Machine-learning estimates, not calculations

* CaPtO3(010) deposited on Ag3PS4(010): ML-estimated r2SCAN+rVV10 work of separation 0.91 J/m²
* CuScO2(11-20) deposited on ZnGeAs2(100): ML-estimated r2SCAN+rVV10 work of separation 0.82 J/m²
* P63/mmc Ti3Al(0001) on Fm-3m K2Te(111): ML-estimated r2SCAN+rVV10 (remark: this method failed a lab check: work of separation) work of separation 0.98 J/m²
* SrTl(110) deposited on Ba2NF(01-12): ML-estimated r2SCAN+rVV10 (remark: this method failed a lab check: work of separation) work of separation 0.37 J/m²
* DyCl3(001) deposited on SrZn2P2(0001): ML-estimated r2SCAN+rVV10 work of separation 0.27 J/m²
* BaS3(001) deposited on cubic GeTe(100): ML-estimated r2SCAN+rVV10 work of separation 0.27 J/m²
* Pm-3m Ti3InN(100) on R3m GeTe(11-20): ML-estimated r2SCAN+rVV10 (remark: this method failed a lab check: work of separation) work of separation 2.33 J/m²
* HoTl(111) deposited on SnS2(0001): ML-estimated r2SCAN+rVV10 (remark: this method failed a lab check: work of separation) work of separation 2.69 J/m²
* Pb(100) deposited on Ni3Ge(111): ML-estimated r2SCAN+rVV10 work of separation 1.95 J/m²
* TaB2(0001) deposited on MgCu2(111): ML-estimated r2SCAN+rVV10 work of separation 4.2 J/m²
* AuBr(001) deposited on InSb(100): ML-estimated r2SCAN+rVV10 work of separation 0.26 J/m²
* MoP(10-11) deposited on LaS(100): ML-estimated r2SCAN+rVV10 work of separation 2.42 J/m²
* LaMg3(100) deposited on Ta2B(001): ML-estimated r2SCAN+rVV10 work of separation 2.52 J/m²
* Ag(100) deposited on ZrTe(10-10): ML-estimated r2SCAN+rVV10 work of separation 1 J/m²
* TaS3(10-1) deposited on CsGeI3(11-20): ML-estimated r2SCAN+rVV10 (remark: this method failed a lab check: work of separation) work of separation 0.18 J/m²
* CaSb2O6(10-12) deposited on KBr(100): ML-estimated r2SCAN+rVV10 work of separation 0.46 J/m²
* Fe(110) deposited on NiPS3(001): ML-estimated r2SCAN+rVV10 (remark: this method failed a lab check: work of separation) work of separation 2.09 J/m²
* ThNi2(0001) deposited on Hf2Ge(112): ML-estimated r2SCAN+rVV10 work of separation 4.61 J/m²
* NiAs(10-11) deposited on PtSn(10-11): ML-estimated r2SCAN+rVV10 work of separation 2.19 J/m²
* ScSb(100) deposited on PdTe(10-10): ML-estimated r2SCAN+rVV10 work of separation 0.69 J/m²
* Ni(111) in contact with YAlO3(010): ML-estimated r2SCAN+rVV10 (remark: this method failed a lab check: a work of adhesion's change between two substrates) work of separation 2.12 J/m²
* MoP(10-10) deposited on Ca3PN(100): ML-estimated r2SCAN+rVV10 (remark: this method failed a lab check: work of separation) work of separation 2.04 J/m²
* Rh(001) on NbSi2(0001) (C40 structure): ML-estimated r2SCAN+rVV10 (remark: this method has passed no lab check, and failed one on pairs that react) work of separation 5.28 J/m²
* Hf3Te2(001) deposited on CuGaO2(01-12): ML-estimated r2SCAN+rVV10 (remark: this method failed a lab check: work of separation) work of separation 0.44 J/m²